Rough figures, taken from calculations and perturbed at random

[approximate HSE06] romarchite (SnO), nearest-neighbour pair of a vacancy left by a missing Sn atom and F at a site normally held by O: equilibrium binding energy at the valence band's top = 0.6 eV
[approximate HSE06] monoclinic Ga2O3, C on the O site paired with Ti in place of one Ga atom (remark: C_O–Ti_Ga(+6) has rearranged away from the named sites; C_O–Ti_Ga(+6) may not be converged; the host may rearrange around C_O–Ti_Ga(+6); C_O(+5) may not be converged): binding energy with the Fermi level at the host's own trapped hole's level = -0.94 eV
[approximate HSE06] zinc-blende GaAs (space group F-43m), first-neighbour pair formed by Se substituting for As and O on the As sublattice (remark: the host may rearrange around O_As–Se_As(0)): binding energy (positive if they attract) (Fermi level at mid-gap) = 0.1 eV
[approximate HSE06] silicon, first-neighbour pair formed by the Se-on-Si substitution and the Pt-on-Si substitution: binding energy for all-neutral constituents = 1.82 eV
[approximate HSE06] YF3 (space group Pnma), C_i, q = +4, orthorhombic: hopping barrier for long-range diffusion (along [0 1 0]) = 2.07 eV
[approximate HSE06] α-quartz SiO2 (space group P3221), P-on-Si substitution paired with the P_Si substitutional defect at nearest-neighbour distance (remark: the host may rearrange around P_Si–P_Si(-2)): pair binding energy (P_Si(-1) + P_Si(-1) → P_Si–P_Si(-2)) = 0.65 eV
[approximate r2SCAN] SiC (space group F-43m), B_Si bound to a nearest-neighbour Si vacancy [0], 3C, unpaired electrons: 1: energy barrier for diffusion (excluding formation) (in all three dimensions) = 7.18 eV
[approximate HSE06] Hf0.5Zr0.5O2 in hafnia's polar orthorhombic form, with Hf and Zr in alternate (001) planes, complex of a single Ta atom replacing Hf and La substituting for Zr at nearest-neighbour separation (remark: the host may rearrange around La_Zr–Ta_Hf(+2); the host may rearrange around La_Zr(+1)): defect-pair binding energy for La_Zr(+1) + Ta_Hf(+1) → La_Zr–Ta_Hf(+2) = -0.11 eV
[approximate r2SCAN] HfO2 (space group Pca21), Mn migration by the interstitial mechanism, polar orthorhombic, charge 0, unpaired electrons: 1 (remark: If the spin changes on the way, to 3 unpaired electrons, the barrier in r2SCAN could be as low as 1.61 eV; If the spin changes on the way, to 3 unpaired electrons, the barrier in HSE06 could be as low as 1.47 eV): migration energy (along [0 0 1]) = 1.64 eV
[approximate HSE06] zircon, ZrSiO4, substitutional Al on the Si sublattice next to a La_Zr substitution: binding energy, neutral complex from neutral partners = 0.5 eV
[approximate HSE06] wurtzite ZnO, Ga in place of one Zn atom next to a Li atom occupying a Zn site (remark: Li_Zn probably holds its hole too weakly here): binding energy at E_F = the conduction band's bottom = 0.25 eV
[approximate HSE06] monoclinic ZrO2, Ca_Zr-V_O complex (remark: the host may rearrange around Ca_Zr–v_O(+2); a lower state of Ca_Zr–v_O(+2) may be missing): E(+2/0) − E_VBM = 0.95 eV